Surrogate-model predictions

monoclinic hafnium oxide, Al–O complex (Al_Hf–O_i) / estimated DFT-HSE06 / binding energy (positive if they attract) (between neutral defects) 1.27 eV
bixbyite indium oxide [Ia-3], I–vacancy complex (I_O–V_O) / ML-predicted DFT-HSE06 / binding energy (positive if they attract) (between neutral defects) 0.38 eV
cubic scandium oxide [Ia-3], B–Nb complex (B_Sc–Nb_Sc) / ML-predicted DFT-HSE06 / binding energy (positive if they attract) (B_Sc(-1) + Nb_Sc(0) → B_Sc–Nb_Sc(-1)) 0.75 eV
wurtzite gallium nitride [P63mc], Cd–Ta complex (Cd_Ga–Ta_Ga) / ML-predicted DFT-HSE06 / binding energy (positive if they attract) (Fermi level at mid-gap) 1.1 eV
zinc-blende gallium arsenide [F-43m], Li–N complex (Li_i–N_i) / ML-predicted DFT-HSE06 / binding energy (positive if they attract) (Li_i(+1) + N_i(0) → Li_i–N_i(+1)) 0.38 eV
h-BN [P63/mmc], As on N's site next to Sn on B's site / ML-DFT-HSE06 / binding energy (positive if they attract) (between neutral defects) 0.94 eV
alpha-alumina, P–Cu complex (P_Al–Cu_i) / ML-estimated DFT-HSE06 / binding energy (positive if they attract) (P_Al(-2) + Cu_i(-1) → P_Al–Cu_i(-3)) 3.13 eV
IGZO [P2/m], Ca–F complex (Ca_Ga–F_i), chemically ordered alloy / ML-DFT-HSE06 / binding energy (positive if they attract) (Ca_Ga(-1) + F_i(-1) → Ca_Ga–F_i(-2)) 0.24 eV
α-quartz silica, K–H complex (K_Si–H_i) / ML-estimated DFT-HSE06 / binding energy (positive if they attract) (K_Si(+1) + H_i(+1) → K_Si–H_i(+2)) 1 eV
wurtzite zinc oxide [P63mc], Al–Be complex (Al_Zn–Be_i) / surrogate DFT-HSE06 / binding energy (positive if they attract) (Al_Zn(+1) + Be_i(+2) + 2 e⁻ → Al_Zn–Be_i(+1)) -0.94 eV
2H-MoS2 [P63/mmc], K on Mo's site next to W on Mo's site / ML-estimated DFT-HSE06 / binding energy (positive if they attract) (between neutral defects) 0.18 eV
cubic Y2O3 [Ia-3], Zn on Y's site next to interstitial H / surrogate DFT-HSE06 / binding energy (positive if they attract) (Zn_Y(-1) + H_i(-1) → Zn_Y–H_i(-2)) -0.03 eV
ZB indium phosphide, Cd–K complex (Cd_In–K_In) / ML-DFT-HSE06 / binding energy (positive if they attract) (Cd_In(-1) + K_In(-1) → Cd_In–K_In(-2)) -0.04 eV
zinc-blende AlAs [F-43m], Cl on As's site next to S on As's site / ML-estimated DFT-HSE06 / binding energy (positive if they attract) (Cl_As(0) + S_As(+1) → Cl_As–S_As(+1)) 0.41 eV
diamond-cubic germanium, In on a lattice site adjacent to vanadium on a lattice site / surrogate DFT-HSE06 / binding energy (positive if they attract) (In_Ge(-1) + vanadium_Ge(+1) → In_Ge–vanadium_Ge(0)) 0.65 eV
sinoite (disilicon dinitride oxide), C–Sc complex (C_N–Sc_Si) / ML-DFT-HSE06 / binding energy (positive if they attract) (between neutral defects) 0.4 eV
β-Ga2O3 [C2/m], Sc on Ga's site next to interstitial Ni / estimated DFT-HSE06 / binding energy (positive if they attract) (Sc_Ga(0) + Ni_i(+1) → Sc_Ga–Ni_i(+1)) 0.06 eV
wurtzite aluminum nitride [P63mc], Ni–Ni complex (Ni_i–Ni_i) / ML-estimated DFT-HSE06 / binding energy (positive if they attract) (Ni_i(0) + Ni_i(0) → Ni_i–Ni_i(0)) 0.46 eV
diamond cubic silicon [Fd-3m], Se–K complex (Se_Si–K_i) / ML-estimated DFT-HSE06 / binding energy (positive if they attract) (Se_Si(+1) + K_i(+1) → Se_Si–K_i(+2)) -0.14 eV
4H-SiC [P63mc], Ge on Si's site next to Zn on Si's site / ML-predicted DFT-HSE06 / binding energy (positive if they attract) (Fermi level at the valence band's top) -0.08 eV
monoclinic zirconia [P21/c], vacancy–F complex (V_Zr–F_i) / ML-estimated DFT-HSE06 / binding energy (positive if they attract) (v_Zr(0) + F_i(-1) → v_Zr–F_i(-1)) 1.72 eV
β-silicon nitride, Hf–Zr complex (Hf_Si–Zr_Si) / ML-DFT-HSE06 / binding energy (positive if they attract) (Hf_Si(-1) + Zr_Si(-1) → Hf_Si–Zr_Si(-2)) 0.43 eV
rock-salt magnesium oxide, C–F complex (C_Mg–F_O) / surrogate DFT-HSE06 / binding energy (positive if they attract) (C_Mg(0) + F_O(+1) → C_Mg–F_O(+1)) 0.93 eV
hexagonal lanthanum oxide [P-3m1], C–S complex (C_O–S_O) / ML-predicted DFT-HSE06 / binding energy (positive if they attract) (C_O(-2) + S_O(0) → C_O–S_O(-2)) 0.26 eV